compound	space group	theory	electron effective mass [m_0]
LaEr7MnIn9PO25	P4/nmm	ML-DFT (r2SCAN)	0.4
YNHCl	P1	ML-DFT (r2SCAN)	1.2
(SiH4)2Ni(H2P2O7)2·2H2O	P-1	ML-r2SCAN+U+rVV10	48
Ba2SrThTe7	Cc	ML-r2SCAN+rVV10	0.5
Cd2WSe8	I-42m	ML-r2SCAN+U	1.2
BeCl2	P-4m2	ML-r2SCAN+rVV10	0.6
Sm4Ga2O9	P21/c	ML-DFT (r2SCAN)	0.5
V2GeO4	Fd-3m	ML-r2SCAN+U	0.5
Ge4Te3Se	Pm	ML-r2SCAN+rVV10	0.23
Zn4Se3S	Pmm2	ML-r2SCAN+rVV10	0.15
MnZnCd3Rh2Se8	I-42m	ML-DFT (r2SCAN)	0.5
Sn3BrF5	P21/c	ML-DFT (r2SCAN)	0.9